Estimates from a network trained on simulations for materials that may not exist (not first-principles results)

C₁₃H₂₀BrIrO₄ [P1̄] by ML-r2SCAN+rVV10 => electron effective mass m* 9 m_0
C₁₄H₁₄ClN₃O [P1̄] by ML-r2SCAN+rVV10 => electron effective mass m* 6 m_0
Sr₃GeO₅ [P4/ncc] by ML-r²SCAN => electron effective mass m* 0.4 m_0
ReCeCaH₆ [F4̄3m] by ML-r²SCAN => electron effective mass m* 14 m_0
YSr₃O₃Cl₃ [Pnma] by ML-r²SCAN => electron effective mass m* 0.5 m_0
Y₈La₂Ba₂S₁₇ [P1] by ML-r²SCAN => electron effective mass m* 0.9 m_0
Tc₂Sr₃O₇ [I4/mmm] by ML-r²SCAN => electron effective mass m* 1.0 m_0
Co₃In₃Sm₄La₉S₂₇ [P6₃] by ML-r2SCAN+rVV10 => electron effective mass m* 11 m_0